crystal; symmetry; functional; Δn (long-wavelength limit)
La6Ge2RuS14; P3; ML-r2SCAN shifted to the HSE06 gap; 0.025
SrLa2IrO6; P21/c; ML-r2SCAN shifted to the HSE06 gap; 0.15
Ba5Ti2Si3Ag10S20; P1; ML-r2SCAN shifted to the HSE06 gap; 0.09
Sn4GeS6; Cmce; ML-r2SCAN+rVV10 shifted to the HSE06 gap; 0.19
NbFeBr4; I41/a; ML-r2SCAN+U shifted to the HSE06 gap; 0.13
ZnBeS2; I-42d; ML-r2SCAN shifted to the HSE06 gap; 0.019
Na5BiW4O16; C2/c; ML-r2SCAN shifted to the HSE06 gap with spin–orbit coupling; 0.03
LaBiV2O8; I-4m2; ML-r2SCAN shifted to the HSE06 gap; 0.18
Rb2BaNp2O7; I-4m2; ML-r2SCAN shifted to the HSE06 gap; 0.05
KGa5Nb4O18; Cm; ML-r2SCAN shifted to the HSE06 gap; 0.06
Fr2NpF6; P-3m1; ML-r2SCAN shifted to the HSE06 gap; 0.023
Sr3CeTh2P6; C2/m; ML-r2SCAN+rVV10 shifted to the HSE06 gap; 0.3
Sr2B5O9Br; Pnn2; ML-r2SCAN shifted to the HSE06 gap; 0.03
GdScGe2O7; P21/c; ML-r2SCAN shifted to the HSE06 gap; 0.04
Sr2Cu4O3F6; Cmce; ML-r2SCAN shifted to the HSE06 gap; 0.23
Cs3Sc4PaSn2S16; P21; ML-r2SCAN+rVV10 shifted to the HSE06 gap; 0.14
P12H6N4; C2/c; ML-r2SCAN+rVV10 shifted to the HSE06 gap; 0.23
LiBiZnCl6; P-31c; ML-r2SCAN shifted to the HSE06 gap with spin–orbit coupling; 0.03
Mn3Zn4Cd8Te10S5; P-1; ML-r2SCAN+rVV10 shifted to the HSE06 gap; 0.05
Cs2Y2CeS6; C2/m; ML-r2SCAN+rVV10 shifted to the HSE06 gap; 0.16
ZnBeO2; Cm; ML-r2SCAN shifted to the HSE06 gap; 0.03
SnP2Se3S3; R3; ML-r2SCAN+rVV10 shifted to the HSE06 gap; 0.4
C4H4Cl6Al2O2; P21/c; ML-r2SCAN+rVV10 shifted to the HSE06 gap; 0.07
Cs3SnPS7; P-1; ML-r2SCAN+rVV10 shifted to the HSE06 gap; 0.14